Task: estimate the ML-r2SCAN+rVV10 result for BaCd3Ga [I4mm].
Answer: lowest plasma frequency 4.43 eV

Q: What does ML-r²SCAN give for BiCo2O6 [P42/mnm, #136]?
A: The lowest plasma frequency is 0.93 eV.

Q: What does ML-r²SCAN give for Ti2NiIr [Fmmm, #69]?
A: The lowest plasma frequency is 3.36 eV.

Q: What does ML-r²SCAN give for Ca2SrGa2 [P-3m1, #164]?
A: The lowest plasma frequency is 1.98 eV.